Estimates, from a fitted model

# ML-estimated band gap [eV]; ML-estimated volume per atom [Å³]; ML-estimated isotropic shear modulus [GPa]; ML-estimated formation enthalpy per atom [eV/atom]
ScBi0.4Sb1.6S4Cl = 1.5, 23.4, 19.9, -0.99
Nd3WBr3O6 = 3.3, 16.72, 43.1, -2.96
B0.96In0.04N = 5.1, 8.50, 138, -1.21
AgInCs2HCl7 = 3.4, 28.0, 7.7, -1.51
In2S0.03Se2.97 = 1.7, 28.1, 14.1, -0.61
erbium nickel indium antimonide ErNi0.96In0.04Sb0.96 = 0.18, 20.6, 59, -0.93
RbPBaS4 = 3.9, 28.1, 10.9, -1.44
BaGeSb2 = 0.35, 33.4, 16.4, -0.55